Predictions of a model fitted to DFT for materials that may not exist (not calculations):

At the ML-r2SCAN+rVV10 level, the trigonal SiTe₂(011̄1)/cubic GaAs(110) interface (remark: this method failed a lab check) shows a work of separation per unit area of 0.57 J/m^2.

At the ML-r2SCAN+rVV10 level, P6/mmm CoSn(0001) on Fm-3m NaH(100) (remark: this method failed a lab check) shows a work of separation per unit area of 0.90 J/m^2.

According to ML-r2SCAN+rVV10, the matlockite-type NdOCl(001)/orthorhombic LaLuO₃(100) interface (remark: this method failed a lab check) has a work of separation per unit area of 0.90 J/m^2.

At the ML-r2SCAN+rVV10 level, I4/mcm Co2B(110) on Fm-3m TiN(100) (remark: this method failed a lab check) shows a work of separation per unit area of 2.93 J/m^2.

According to ML-r2SCAN+rVV10, the orthorhombic V₂B₃(010)/cubic ZnSe(110) interface (remark: this method failed a lab check) has a work of separation per unit area of 2.16 J/m^2.

According to ML-r2SCAN+rVV10, the cubic ZnTe(111)B/rhombohedral GeTe(112̄0) interface (remark: this method failed a lab check) has a work of separation per unit area of 0.52 J/m^2.

At the ML-r2SCAN+rVV10 level, the tetragonal CuAu(001)/Cu3Au-type NbIr₃(100) interface (remark: this method failed a lab check) shows a work of separation per unit area of 4.87 J/m^2.

According to ML-r2SCAN+rVV10, P-4m2 Ga2AsP(112) [zincblende (110)] on Ama2 Sr2SnS4(010), fit 3 (remark: this method failed a lab check) has a work of separation per unit area of 0.66 J/m^2.

According to ML-r2SCAN+rVV10, the face-centered cubic Au(111)/tetragonal WO₃(001) interface (remark: this method failed a lab check) has a work of separation per unit area of 0.43 J/m^2.

At the ML-r2SCAN+rVV10 level, the hexagonal Mg(0001)/orthorhombic IrSi(011) interface, fit 4 (remark: this method failed a lab check) shows a work of separation per unit area of 2.29 J/m^2.

According to ML-r2SCAN+rVV10, the CsCl-type YAg(110)/orthorhombic TiSi(110) interface (remark: this method failed a lab check) has a work of separation per unit area of 2.43 J/m^2.

According to ML-r2SCAN+rVV10, the cubic AlP(110)/chalcopyrite CuBS₂(103) interface (remark: this method failed a lab check) has a work of separation per unit area of 0.97 J/m^2.